Estimates from a network trained on simulations (not calculations).

| Crystal | Method | Remark | Formation energy [eV per atom] |
|---|---|---|---|
| a-FeSbSe (atomic ratio Fe:Sb:Se = 22:10:68) | ML-r²SCAN+rVV10 | a learned potential made the glass | -0.23 |
| a-Zn–Ga–W–O (32.8 at.% Zn, 9.4 at.% Ga, 2.7 at.% W and 55.1 at.% O) | ML-r²SCAN+rVV10 | a learned potential made the glass | -1.74 |
| a-TeSe (atomic ratio Te:Se = 29:71) | ML-r²SCAN+rVV10 | a learned potential made the glass | 0.10 |
| NiPd metallic glass (atomic ratio Ni:Pd = 83:17) | ML-r2SCAN | a learned potential made the glass | 0.18 |
| amorphous Ni71Si15Al14 oxide | ML-r²SCAN+rVV10 | a learned potential made the glass | -2.11 |
| amorphous Zn70Ge22Sn8 oxide | ML-r²SCAN+rVV10 | a learned potential made the glass | -1.64 |
| a-Zn–Sn–In–Ge–O (14.46 at.% Zn, 12.85 at.% Sn, 12.05 at.% In, 0.8 at.% Ge and 59.84 at.% O) | ML-r²SCAN+rVV10 | a learned potential made the glass | -1.71 |
| amorphous Ni71Hf25N4 | ML-r2SCAN | a learned potential made the glass | -0.36 |
| amorphous Zr95Si5 oxide | ML-r²SCAN+rVV10 | a learned potential made the glass | -3.63 |
| a-Nb–Ta–O (22.6 at.% Nb, 6 at.% Ta and 71.4 at.% O) | ML-r²SCAN+rVV10 | a learned potential made the glass | -2.88 |
| a-Hf–Ga–Al–Ti–O (15.2 at.% Hf, 11.6 at.% Ga, 5.8 at.% Al, 3.6 at.% Ti and 63.8 at.% O) | ML-r²SCAN+rVV10 | a learned potential made the glass | -3.11 |
| amorphous Zr65Ca22B8P5 | ML-r2SCAN | a learned potential made the glass | -0.01 |